ML-r²SCAN predicts that a neutral Gd vacancy in Gd2Sn2O7 (Fd-3m) (Gd-rich) has a ΔE$_{f}$ of 14.11 eV.
ML-r²SCAN predicts that a neutral O-site vacancy in Fe$_{13}$Ta$_{6}$Nb$_{6}$O$_{36}$ (C2/m) (O-rich) has a ΔE$_{f}$ of 4.84 eV.
ML-r²SCAN predicts that a neutral As-site vacancy in Mg$_{2}$GeSiAs$_{4}$ (Pc) (As-rich) has a ΔE$_{f}$ of 2.70 eV.
ML-r²SCAN gives a neutral O-site vacancy in SrSmZnRuO$_{6}$ (Pc) (O-rich) a ΔE$_{f}$ of 3.92 eV.
ML-r²SCAN predicts that a neutral Si-site vacancy in Si$_{7}$As (P$\bar{4}$3m) (Si-rich) has a ΔE$_{f}$ of 2.67 eV.
ML-r²SCAN gives a neutral O-site vacancy in Na$_{2}$UTeO$_{7}$ (Imma) (O-rich) a ΔE$_{f}$ of 2.12 eV.
ML-r²SCAN predicts that a neutral O-site vacancy in Ba$_{2}$ScInO$_{6}$ (Fm$\bar{3}$m) (O-rich) has a ΔE$_{f}$ of -0.22 eV.
ML-r²SCAN+rVV10 gives a neutral Te-site vacancy in SnGeTe$_{3}$ (P$\bar{3}$1m) (Te-rich) a ΔE$_{f}$ of 1.04 eV.
ML-r²SCAN gives a neutral Sc vacancy in Mg12Sc5Ga6 (P21/c) (Sc-rich) a ΔE$_{f}$ of 1.48 eV.
ML-LDA gives a neutral Se vacancy in CdAlSbSe (R3m) (Se-rich) a ΔE$_{f}$ of 3.24 eV.
ML-r²SCAN predicts that a neutral Sb vacancy in SbPtSi3 (I4mm) (Sb-rich) has a ΔE$_{f}$ of 1.52 eV.
ML-r²SCAN predicts that a neutral La-site vacancy in La$_{3}$N$_{4}$H$_{3}$ (Fm$\bar{3}$m) (La-rich) has a ΔE$_{f}$ of 6.19 eV.
ML-r²SCAN predicts that a neutral N-site vacancy in SrLi$_{7}$VGe$_{14}$N$_{23}$ (Cmc2$_{1}$) (N-rich) has a ΔE$_{f}$ of 1.72 eV.
ML-r²SCAN+rVV10 gives a neutral S-site vacancy in GaAlS$_{3}$ (Pnma) (S-rich) a ΔE$_{f}$ of 2.80 eV.
ML-r²SCAN+U gives the point defect V_O^0 in monoclinic Ni2CoMoO6 (P2/c) (O-rich conditions) a ΔE$_{f}$ of 4.08 eV.
ML-r²SCAN gives a neutral N-site vacancy in SrBTa$_{2}$O$_{3}$N$_{3}$ (Pc) (N-rich) a ΔE$_{f}$ of 3.94 eV.
ML-r²SCAN gives a neutral O vacancy in SrAcMgSbO6 (P4/nmm) (O-rich) a ΔE$_{f}$ of 4.57 eV.
ML-r²SCAN gives a neutral Zn vacancy in Zn3Ge5 (P-4n2) (Zn-rich) a ΔE$_{f}$ of 1.29 eV.
ML-HSE06+D3 gives a neutral S-site vacancy in TlMgSbS$_{3}$ (P2$_{1}$/m) (S-rich) a ΔE$_{f}$ of 1.90 eV.
ML-r²SCAN gives a neutral O vacancy in AlSnO2(BO3) (Cmc21) (O-rich) a ΔE$_{f}$ of 4.35 eV.
ML-r²SCAN gives a neutral Sn vacancy in CdGa35Sn36 (P3m1) (Sn-rich) a ΔE$_{f}$ of 0.67 eV.
ML-r²SCAN gives a neutral Ni-site vacancy in AlNi$_{2}$AsN (Cc) (Ni-rich) a ΔE$_{f}$ of 0.63 eV.
ML-r²SCAN predicts that a neutral Se vacancy in KHo2CuSe4 (Cmcm) (Se-rich) has a ΔE$_{f}$ of 3.77 eV.
ML-r²SCAN gives a neutral O-site vacancy in Pr$_{3}$WO$_{6}$(AlO$_{3}$) (P$\bar{3}$) (O-rich) a ΔE$_{f}$ of 5.68 eV.